{"formula": "Mg3ZrNi4", "sg": "P4/mmm", "xc": "ML-r2SCAN", "solar absorptance of an opaque sample [%]": 38.0}
{"formula": "Ca2Pt4GaSn3", "sg": "Cmcm", "xc": "ML-r2SCAN", "solar absorptance of an opaque sample [%]": 34.7}
{"formula": "monoclinic AuMg3Ca", "sg": "P21/m", "xc": "ML-r2SCAN", "solar absorptance of an opaque sample [%]": 22.7}
{"formula": "orthorhombic Rh3Ru3OsIr4Cr3", "sg": "Pmmm", "xc": "ML-r2SCAN", "solar absorptance of an opaque sample [%]": 26.3}
{"formula": "cubic RhNiMn2S", "sg": "Fm-3m", "xc": "ML-r2SCAN", "solar absorptance of an opaque sample [%]": 46.1}
{"formula": "trigonal Fe2H", "sg": "P-3m1", "xc": "ML-r2SCAN", "solar absorptance of an opaque sample [%]": 40.7}
{"formula": "tetragonal Pt2Cu3Ga9In4", "sg": "P-4m2", "xc": "ML-r2SCAN", "solar absorptance of an opaque sample [%]": 22.9}
{"formula": "LaCu6In6", "sg": "Immm", "xc": "ML-r2SCAN", "solar absorptance of an opaque sample [%]": 33.7}
{"formula": "monoclinic Pt12Ir2Ni2Sc3Nd9", "sg": "P2", "xc": "ML-r2SCAN", "solar absorptance of an opaque sample [%]": 43.4}
{"formula": "orthorhombic OsZn2As", "sg": "Cmcm", "xc": "ML-r2SCAN+rVV10", "solar absorptance of an opaque sample [%]": 53.4}
{"formula": "tetragonal CaGePd2", "sg": "P4/mmm", "xc": "ML-r2SCAN", "solar absorptance of an opaque sample [%]": 39.1}
{"formula": "cubic Mn5TaP8", "sg": "F-43m", "xc": "ML-r2SCAN", "solar absorptance of an opaque sample [%]": 51.1}